Within ML-r²SCAN+rVV10, Rh<sub>2</sub>Ti<sub>3</sub> (110) in I4/mmm is found to have a work function of 4.26 eV.

EuGe<sub>2</sub>KO<sub>6</sub> in Pnc2 was studied in ML-r2SCAN (remark: without LO-TO splitting), where its highest zone-center phonon frequency equals 876 cm-1.

Within ML-r2SCAN, the Rh–Zn exchange defect in O<sub>6</sub>Rh<sub>3</sub>Zn in Cmmm (charge: 0) is found to have an energy to exchange two nearby atoms of 0.82 eV.

Within ML-r²SCAN+rVV10 with HSE06 band edges, the Tl (0001)/single-layer PtSe<sub>2</sub> contact (remark: this method failed a lab check) is found to have an electron barrier of 0.59 eV.

Within ML-r2SCAN, a neutral O-site vacancy in ferroelectric perovskite cadmium titanium oxide in Pna2<sub>1</sub> (O-rich) is found to have a formation energy of 4.52 eV.

Hf and Ge on each other's sites in Hf3GeO8 in P-1 (charge: 0) was studied in ML-r2SCAN, where its energy to exchange two nearby atoms equals 0.43 eV.

Within ML-r2SCAN, Ge<sub>4</sub>Sc<sub>7</sub> in C2/m is found to have a shear modulus of 57 GPa.

Within ML-r²SCAN+rVV10 with HSE06 band edges, a film of AlAs (110) (F-43m) on NdGaO<sub>3</sub> (100) (Pnma) (remark: 4f levels left out) is found to have a valence offset (film less substrate) of 3.51 eV.

I4/mmm TaNi2(001) on Fm-3m NaI(100) was studied in ML-r²SCAN+rVV10 with HSE06 band edges (remark: this method failed a lab check), where its electron barrier equals 1.52 eV.

Within ML-r²SCAN+rVV10, Br<sub>2</sub>F<sub>6</sub>Pd<sub>2</sub>PoTe<sub>2</sub> in P2<sub>1</sub>/c is found to have a mean electron effective mass of 1.01 m_e.

BiS<sub>3</sub>Tm in P6<sub>3</sub>22 was studied in ML-r²SCAN, over all directions, where its mean electron effective mass equals 0.63 m_e.

Within ML-r2SCAN, dilute-limit Sc incorporation in Ru (ruthenium metal) in P6<sub>3</sub>/mmc is found to have a heat of solution from its element of -0.11 eV.

Within ML-r2SCAN, Au<sub>2</sub>Pb<sub>6</sub>S<sub>11</sub>Sb<sub>2</sub> in Cm is found to have a hole mass of 0.94 m_e.

CdMgSeTe in R3m (at 300 K) was studied in ML-r²SCAN+rVV10, where its isotopically pure lattice thermal conductivity equals 6.7 W/(m K).

Ge<sub>10</sub>Li<sub>10</sub>Mg<sub>4</sub>Sr<sub>5</sub>Zn<sub>6</sub> in P2<sub>1</sub>/c was studied in ML-r²SCAN+rVV10, where its plasma frequency equals 1.29 eV.

Bi<sub>5</sub>Pb<sub>8</sub>Te<sub>35</sub> (11-1) in P2/m was studied in ML-r²SCAN+rVV10, where its work function equals 5.04 eV.

Within ML-r2SCAN, AlIr<sub>2</sub>TiY in I-4m2 is found to have a plasma frequency of 3.63 eV.

Within ML-r²SCAN+rVV10, NaCdScCl6 in P-31c is found to have a hole mass of 4.3 m_e.

rhombohedral Nd₂CTe in R-3m was studied in ML-r2SCAN, where its bulk modulus equals 81 GPa.

W substituting for vanadium in ScVO<sub>4</sub> (scandium vanadate) in I4<sub>1</sub>/amd was studied in ML-r²SCAN with HSE06 band edges (remark: further charges may be stable), where its transition level above valence band (+1/0) equals 3.79 eV.

Cl<sub>8</sub>KO<sub>4</sub>ScU<sub>2</sub> in C2/c was studied in ML-HSE06, where its predicted band gap equals 3.57 eV.

Within ML-r2SCAN, the (031) surface of Ga3B8Mo3Rh4 in Amm2 is found to have a surface energy of 1.94 J/m2.

Au<sub>2</sub>GaZn (112) in I4/mmm was studied in ML-RPBE, where its adsorption energy of H by RPBE equals 0.34 eV.

Lu<sub>3</sub>Ni<sub>2</sub>O<sub>21</sub>P<sub>6</sub>Tc in P-1 was studied in ML-r²SCAN+U, where its predicted band gap equals 1.56 eV.